Approximate values from a learned model for real and hypothetical materials (not simulated directly).

ML-DFT (r2SCAN) predicts that Ag1 Al3 Cs2 F12 [R-3m] has an electron band mass of 0.59 m₀. ML-r²SCAN+rVV10 predicts that C7H14BiNO2S2 [C2/c] has an effective hole mass of 4.3 m₀. ML-DFT (r2SCAN) gives Br2 Eu7 F12 [P-6] (temp. 300 K) an isotopically pure κ_ph of 1.45 W/(m K). ML-DFT (r2SCAN) gives Ag1 O6 Se1 Zr1 [I4mm] an electron band mass of 2.60 m₀.